crystal  theory  remark  work of separation [J/m²]
tetragonal Sn(110) on a rhombohedral AgInO₂(01-12) substrate  ML-r²SCAN+rVV10  this method failed a lab check  1.04
PbFCl-type BaHCl(101) on a rhombohedral CdCN₂(01-12) substrate  ML-r²SCAN+rVV10  this method failed a lab check  0.60
F-43m CdS(110) on P6/mmm Li3N(10-10), fit 2  ML-r²SCAN+rVV10  this method failed a lab check  0.86
Cmcm ZrSi(010) on Fd-3m Bi2Ir2O7(100)  ML-r²SCAN+rVV10  this method failed a lab check  3.65
orthorhombic BiInO₃(110) on a rock-salt CdO(100) substrate  ML-r²SCAN+rVV10  this method failed a lab check  0.90
β-TeO₃(01-12) on a perovskite PrScO₃(100) substrate  ML-r²SCAN+rVV10  this method failed a lab check  2.60
Fm-3m ZrN(100) on I-42d CuInS2(101)  ML-r²SCAN+rVV10  this method failed a lab check  1.47
orthorhombic NiSi(001) on a rhombohedral CaUO₄(10-11) substrate  ML-r²SCAN+rVV10  this method failed a lab check  1.76
tetragonal MnIr(110) on a trigonal TiTe₂(0001) substrate  ML-r²SCAN+rVV10  this method failed a lab check  1.68
cubic YP(100) on a hexagonal Be(0001) substrate  ML-r²SCAN+rVV10  this method failed a lab check  1.43
orthorhombic SrGd₂O₄(001) on an orthorhombic SrBi₂Ta₂O₉(110) substrate  ML-r²SCAN+rVV10  this method failed a lab check  1.39
hexagonal Ti(0001) on a tetragonal CdAs₂(110) substrate  ML-r²SCAN+rVV10  this method failed a lab check  3.08
rhombohedral MoB₂(01-12) on a hexagonal Co(0001) substrate, lattice match 2  ML-r²SCAN+rVV10  this method failed a lab check  4.17
I4/mcm Hf2Si(001) on Pm-3m VRh3(111)  ML-r²SCAN+rVV10  this method failed a lab check  5.41
cubic Fe(110) on a cubic Sc₄C₃(110) substrate  ML-r²SCAN+rVV10  this method failed a lab check  3.15
tetragonal Ta₂B(001) on a tetragonal MgF₂(100) substrate  ML-r²SCAN+rVV10  this method failed a lab check  1.04
cubic Mg₂Sn(110) on a cubic Si(110) substrate  ML-r²SCAN+rVV10  this method failed a lab check  1.65
orthorhombic InBr(010) on a tetragonal HfO₂(001) substrate, lattice match 2  ML-r²SCAN+rVV10  this method failed a lab check  0.36
stannite Ag₂ZnSnS₄(001) on a Sr₂ZnAs₂(001) [I4/mmm] substrate  ML-r²SCAN+rVV10  this method failed a lab check  1.05
tetragonal MoSi₂(001) on a hexagonal ZnO(0001)A substrate  ML-r²SCAN+rVV10  this method failed a lab check  2.94
monoclinic NbAs₂(10-1) on a cubic Ca₃BiN(110) substrate  ML-r²SCAN+rVV10  this method failed a lab check  0.90
tetragonal AlInAs₂(100) [zincblende (110)] on an orthorhombic SiSe₂(110) substrate, lattice match 2  ML-r²SCAN+rVV10  this method failed a lab check  0.16
rhombohedral Pt₃Te₄(0001) on a tetragonal HfO₂(001) substrate  ML-r²SCAN+rVV10  this method failed a lab check  0.37
chalcopyrite MgGeAs₂(001) on a cubic ZnS(110) substrate  ML-r²SCAN+rVV10  this method failed a lab check  0.77